Estimates, from a fitted model

Columns: ML-estimated ionization energy [eV]; ML-estimated high-frequency dielectric constant; ML-estimated indentation hardness [GPa]; ML-estimated Debye temperature θ_D [K]
Ba4SiAl4Se12: 5.62 5.01 2.62 202
Br3CGeH5N2 (Pm-3m): 6.40 3.14 1.19 183
TiHoSbS6: 6.28 9.3 1.90 270
Se0.97S0.03: 5.85 8.5 0.53 149
RbGa6Pd3Br25: 7.23 3.58 1.00 130
RbInTeI2: 5.94 4.57 0.76 115
Ca5S4Se: 5.47 4.57 2.68 403
Eu3P2O8: 4.34 3.33 6.3 393
AgCuSF: 5.66 6.3 0.98 201
NaCaSb: 3.89 8.0 2.32 267
MgCd3Sn4P8: 5.54 9.4 4.68 295
NiIS3: 5.68 6.9 2.39 205
Cu4Bi7Se12: 5.44 17.7 1.09 167
Sr4As2Te: 3.38 7.4 2.15 227
Ti0.2Sn0.8O2: 8.82 4.40 11.2 581
BaZn2P1.8Si0.2: 4.27 10.6 3.91 310
Zn1.5Sn0.5N2: 5.75 6.4 8.2 465
TeH5CN2O3: 7.07 3.12 1.12 242
SrLiN: 2.91 5.5 4.34 372
ZrS1.3Se0.7: 6.60 8.5 2.23 250
Ge2H14I6C3N4: 5.70 3.72 1.18 171
Ag3BiS3: 5.38 9.1 1.04 134
tellurium dichloride: 6.64 5.0 0.91 148
Cl2O (P-3m1): 7.31 3.89 0.94 162
cesium hexabromoselenate: 6.42 4.61 0.76 125
Zn1.06Sn0.94N2: 5.83 6.3 9.3 458
Zn5In2Se8: 6.50 6.3 1.82 233
InH5CI3N2: 5.70 3.75 1.05 142